Estimated by a model fitted to DFT

When Fe at an interstitial site complexed with substitutional P in diamond cubic Si is calculated with ML-predicted HSE06, the binding energy (positive if they attract) (between neutral defects) is 0.01 eV.
We ran ML-predicted HSE06 on Li at an interstitial site complexed with a S-for-Ge substitution in zinc-blende Si0.5Ge0.5 (ordered alloy) (remark: shallow levels aren't counted) and found that its transition level above valence band (+3/+2) is 0.07 eV.
We ran surrogate HSE06 on a missing N atom complexed with a Se-for-N substitution in wurtzite AlN and found that its binding energy (positive if they attract) (Fermi level at mid-gap) is -0.11 eV.
When As interstitial migration in tetragonal SrTiO3 [#140] (tetragonal, q=-1) is calculated with surrogate HSE06, the migration barrier is 1.07 eV.
We ran ML-HSE06 on N at an interstitial site complexed with Be at an interstitial site in monoclinic HfO2 [#14] and found that its binding energy (positive if they attract) (Fermi level at the conduction band's bottom) is 0.29 eV.
We ran estimated HSE06 on K at an interstitial site complexed with a missing N atom in β-Si3N4 [#176] (remark: shallow levels aren't counted) and found that its transition level above valence band (+2/+1) is 1.91 eV.
We ran ML-HSE06 on an Y-for-Ge substitution complexed with a Cl-for-O substitution in rutile GeO2 (remark: shallow levels aren't counted) and found that its transition level above valence band (+1/0) is 0.41 eV.
We ran estimated HSE06 on an In-for-Ga substitution complexed with a Ga antisite on the Sb site in cubic GaSb and found that its binding energy (positive if they attract) (Fermi level at the conduction band's bottom) is 0.13 eV.
We ran ML-estimated r2SCAN on Se migration by the interstitial mechanism in Al2O3 [R-3c] (corundum, charge 0) and found that its migration barrier is 1.57 eV.
We ran surrogate HSE06 on a missing Si atom complexed with a Zn-for-Si substitution in 4H-SiC and found that its binding energy (positive if they attract) (Zn_Si(0) + v_Si(0) → Zn_Si–v_Si(0)) is 0.94 eV.
When a Ta-for-B substitution complexed with a P-for-N substitution in cubic BN [#216] is calculated with surrogate HSE06 (remark: shallow levels aren't counted), the transition level above valence band (+2/+1) is 3.16 eV.
We ran estimated HSE06 on a Sc-for-Si substitution complexed with an As-for-Si substitution in quartz (SiO2) [#154] and found that its binding energy (positive if they attract) (As_Si(-1) + Sc_Si(-1) → As_Si–Sc_Si(-2)) is -0.52 eV.
When a Na-for-Ga substitution complexed with a Mo-for-Ga substitution in monoclinic Ga2O3 is calculated with ML-predicted HSE06, the binding energy (positive if they attract) (Mo_Ga(+2) + Na_Ga(-1) → Mo_Ga–Na_Ga(+1)) is 2.25 eV.
We ran ML-predicted HSE06 on Al on Zr's site next to interstitial Cu in monoclinic ZrO2 [P21/c] and found that its binding energy (positive if they attract) (Al_Zr(-1) + Cu_i(+2) → Al_Zr–Cu_i(+1)) is 1.39 eV.
We ran ML-estimated r2SCAN on N interstitial migration in cubic GaP [#216] (zinc-blende, q=+1) and found that its migration barrier is 1.38 eV.
We ran estimated HSE06 on a Te-for-As substitution complexed with a Ba-for-Ga substitution in ZB GaAs and found that its binding energy (positive if they attract) (Ba_Ga(-1) + Te_As(+1) → Ba_Ga–Te_As(0)) is 0.45 eV.
We ran ML-HSE06 on a C-for-O substitution complexed with an As-for-O substitution in bixbyite Sc2O3 (remark: shallow levels aren't counted) and found that its transition level below conduction band (+7/+5) is 4.8 eV.
We ran surrogate HSE06 on a vacancy of As next to a vacancy of As in zinc-blende AlAs [F-43m] (remark: shallow levels aren't counted) and found that its transition level above valence band (0/-2) is 1.58 eV.
We ran surrogate HSE06 on Mn at an interstitial site complexed with a La-for-Hf substitution in hafnon (HfSiO4) and found that its binding energy (positive if they attract) (La_Hf(-1) + Mn_i(0) → La_Hf–Mn_i(-1)) is 0.28 eV.
When Be at an interstitial site complexed with a Cu-for-Sn substitution in rutile SnO2 [#136] is calculated with ML-predicted HSE06, the binding energy (positive if they attract) (between neutral defects) is 6.1 eV.
When Ge interstitial migration in rhombohedral LiTaO3 [#161] (rhombohedral, q=+2) is calculated with ML-predicted r2SCAN, the migration barrier is 1.37 eV.
When a N antisite on the Ga site complexed with a Cd-for-Ga substitution in alpha-GaN is calculated with ML-predicted HSE06 (remark: shallow levels aren't counted), the transition level above valence band (0/-1) is 2.27 eV.
We ran estimated r2SCAN on diffusion of N-site Zr via N vacancies in hexagonal TaN [#187] (WC-type) and found that its migration barrier is 4.79 eV.
When Y migration by the interstitial mechanism in SnO [P4/nmm] (tetragonal, charge +1) is calculated with estimated r2SCAN, the migration barrier is 0.88 eV.
When a Se-for-S substitution complexed with an In-for-W substitution in tungstenite (WS2) [#194] is calculated with ML-predicted HSE06, the binding energy (positive if they attract) (Fermi level at mid-gap) is -0.08 eV.
When C interstitial migration in cubic CdTe [#216] (zinc-blende, q=0) is calculated with surrogate r2SCAN, the migration barrier is 0.73 eV.
We ran surrogate r2SCAN on Fe interstitial migration in cubic C [#227] (diamond-cubic, q=+1) and found that its migration barrier is 1.29 eV.
When a Si-for-La substitution complexed with a C-for-La substitution in A-La2O3 is calculated with ML-predicted HSE06, the binding energy (positive if they attract) (Fermi level at the conduction band's bottom) is 0.88 eV.
When P interstitial migration in cubic ZnSe [#216] (zinc-blende, q=+1) is calculated with ML-predicted r2SCAN, the migration barrier is 0.72 eV.
We ran ML-predicted HSE06 on interstitial Cu next to interstitial H in cubic Y2O3 [Ia-3] (remark: shallow levels aren't counted) and found that its transition level above valence band (+3/+2) is 1.73 eV.
We ran ML-estimated HSE06 on a P-for-In substitution complexed with a Ca-for-In substitution in bixbyite In2O3 (remark: shallow levels aren't counted) and found that its transition level above valence band (+2/+1) is 0.33 eV.
We ran ML-predicted HSE06 on a Cl-for-O substitution complexed with a Cl-for-O substitution in rutile TiO2 [#136] and found that its binding energy (positive if they attract) (Cl_O(+1) + Cl_O(+3) → Cl_O–Cl_O(+4)) is 0.1 eV.